README: all listed values are machine-learned estimates of what the stated method would give and should not be cited as calculations or measurements. Some random noise has been added.

The ML-predicted HSE06 functional places the pairing energy (isolated neutral defects minus neutral pair, positive if bound) for a complex of a vacant Ge site and Fe substituting for Ge at nearest-neighbour separation in SiGe, ordered as zinc blende (the real alloy is random) at 0.02 eV.
Property: pair dissociation energy (energy needed to split the neutral pair into isolated neutral defects); system: a complex of Hf on a host lattice site and an extra Mo atom between lattice sites at nearest-neighbour separation in germanium; ML-predicted HSE06 value: 2.04 eV.
System: the complex formed when one Cu atom in an interstitial position joins the S2V complex in Ge (Fd-3m); functional: ML-predicted HSE06; sequential binding energy (energy with which the preformed neutral cluster holds one further neutral interstitial): 2.4 eV.
For the trapping energy (energy released when the neutral cluster binds one more neutral interstitial) of interstitial Li added to a dopant-vacancy complex of composition Sn4V in germanium, ML-predicted HSE06 yields 0.57 eV.
Entry for one Ga atom in place of a host Ge atom with interstitial W as its nearest neighbour in SiGe, ordered as zinc blende (the real alloy is random): ML-predicted HSE06 pairing energy (isolated neutral defects minus neutral pair, positive if bound) = 1.6 eV.
ML-predicted HSE06 puts the pair binding energy (energy of the isolated neutral defects minus that of the neutral pair) for a single C atom replacing Si directly beside an interstitial B atom in SiGe, ordered as zinc blende (the real alloy is random) at 2.2 eV.
For the Nb-on-Si substitution directly beside an interstitial Ta atom in SiGe, ordered as zinc blende (the real alloy is random), the pair binding energy (energy of the isolated neutral defects minus that of the neutral pair) at the ML-predicted HSE06 level of theory is 1.55 eV.
Within ML-predicted HSE06, the incremental interstitial binding energy for the complex formed when the F interstitial joins a monovacancy with three Al substituted in its first shell in Si (remark: all defects neutral) comes to about 3.23 eV.
Evaluating the pair dissociation energy (energy needed to split the neutral pair into isolated neutral defects) for Ni occupying one Ge site as a nearest neighbour of the Bi-on-Ge substitution in SiGe, ordered as zinc blende (the real alloy is random) with ML-predicted HSE06 gives about 1.2 eV.
